Estimates from a network trained on simulations for possibly hypothetical materials (not first-principles results).

[ML-r²SCAN+U] USb2O6 [C2/m, #12], Sb_U + U_Sb antisite pair, charge: 0: ΔE for site exchange of a nearby atom pair = 1.70 eV
[ML-r2SCAN] YIr2Si2 (yttrium iridium silicide) [I4/mmm, #139], Ir_Si + Si_Ir antisite pair, charge: 0: ΔE for site exchange of a nearby atom pair = 3.45 eV
[ML-r2SCAN] ordered CdGeAs1.5P0.5 [C2, #5], Cd_Ge + Ge_Cd antisite pair, charge: 0: ΔE for site exchange of a nearby atom pair = 1.27 eV
[ML-r2SCAN] La3ZrTa2ZnSi4 [P-3m1, #164], Ta_Zr + Zr_Ta antisite pair, charge: 0: ΔE for site exchange of a nearby atom pair = 0.30 eV